Estimates from a network trained on simulations for real and hypothetical materials

ML-r2SCAN, quasi-harmonic to first order run on Ag₃Hg₉Sb₄O₁₂ [P2₁, monoclinic] finished: r²SCAN orientation-averaged coefficient of linear thermal expansion at 300 K = 14.5 ppm/K
ML-r2SCAN, quasi-harmonic to first order run on KPbB5O9 [Cmcm] finished: r²SCAN orientation-averaged coefficient of linear thermal expansion at 300 K = 12.4 ppm/K
ML-r2SCAN meta-GGA run on Te₂As [P6̄2m, hexagonal] finished: average linear thermal expansion coefficient at 300 K = 21.9 ppm/K
ML-r2SCAN, quasi-harmonic to first order run on CdAl₄As₄S [R3m, rhombohedral] finished: r²SCAN orientation-averaged coefficient of linear thermal expansion at 300 K = 4.7 ppm/K
ML-r2SCAN, quasi-harmonic to first order run on K₄Te₈IrRh₃ [R3̄m, rhombohedral] finished: r²SCAN orientation-averaged coefficient of linear thermal expansion at 300 K = 14.2 ppm/K
ML-r2SCAN, quasi-harmonic to first order run on UMoC₂ [Pnma, orthorhombic] finished: r²SCAN orientation-averaged coefficient of linear thermal expansion at 300 K = 5.4 ppm/K
ML-r2SCAN, quasi-harmonic to first order run on KNa₄Ca₄(AsO₄)₄Cl [P1, triclinic] finished: r²SCAN orientation-averaged coefficient of linear thermal expansion at 300 K = 18.1 ppm/K
ML-r2SCAN, quasi-harmonic to first order run on La₂V₂Ni₅WO₁₄ [P1̄, triclinic] finished: r²SCAN orientation-averaged coefficient of linear thermal expansion at 300 K = 8.0 ppm/K
ML-r2SCAN, quasi-harmonic to first order run on La6Ir3Sn [I4/mcm] finished: r²SCAN orientation-averaged coefficient of linear thermal expansion at 300 K = 11.9 ppm/K
ML-r2SCAN, quasi-harmonic to first order run on rock-salt YO finished: r²SCAN orientation-averaged coefficient of linear thermal expansion at 300 K = 9.7 ppm/K
ML-r2SCAN meta-GGA run on Y₉RuAu [Im3̄m, cubic] finished: average linear thermal expansion coefficient at 300 K = 10.2 ppm/K
ML-r2SCAN, quasi-harmonic to first order run on Yb₄CoTi [Pmc2₁, orthorhombic] finished: r²SCAN orientation-averaged coefficient of linear thermal expansion at 300 K = 13.5 ppm/K
ML-r2SCAN, quasi-harmonic to first order run on MoOs₃ [Pm3̄m, cubic] finished: r²SCAN orientation-averaged coefficient of linear thermal expansion at 300 K = 6.1 ppm/K
ML-r2SCAN meta-GGA run on Si₃N₄ [P6₃/m, hexagonal] finished: average linear thermal expansion coefficient at 300 K = 0.8 ppm/K
ML-r2SCAN+rVV10, quasi-harmonic to first order run on SmCuP₂ [I4/mmm, tetragonal] finished: r²SCAN orientation-averaged coefficient of linear thermal expansion at 300 K = 13.1 ppm/K
ML-r2SCAN meta-GGA run on OGe [Cmcm, orthorhombic] finished: average linear thermal expansion coefficient at 300 K = 15.6 ppm/K
ML-r2SCAN, quasi-harmonic to first order run on TaReCo [Cmcm, orthorhombic] finished: r²SCAN orientation-averaged coefficient of linear thermal expansion at 300 K = 6.0 ppm/K
ML-r2SCAN meta-GGA run on YGa [Fmmm] finished: average linear thermal expansion coefficient at 300 K = 12.0 ppm/K
ML-r2SCAN meta-GGA run on SrPdIn2 [Cmcm] finished: average linear thermal expansion coefficient at 300 K = 17.4 ppm/K
ML-r2SCAN+rVV10 run on Al₄InAs₄P [R3̄, rhombohedral] finished: average linear thermal expansion coefficient at 300 K = 4.4 ppm/K
ML-r2SCAN, quasi-harmonic to first order run on Pr₄Ti₃GeO₁₄ [Fd3̄m, cubic] finished: r²SCAN orientation-averaged coefficient of linear thermal expansion at 300 K = 10.8 ppm/K
ML-r2SCAN meta-GGA run on V₃Ag₃PbO₁₀ [Pnma, orthorhombic] finished: average linear thermal expansion coefficient at 300 K = 11.6 ppm/K
ML-r2SCAN meta-GGA run on Au₃Ga₂ [Pnma, orthorhombic] finished: average linear thermal expansion coefficient at 300 K = 18.3 ppm/K
ML-r2SCAN meta-GGA run on Hf₇Co₂Si₇B [Cmcm, orthorhombic] finished: average linear thermal expansion coefficient at 300 K = 7.7 ppm/K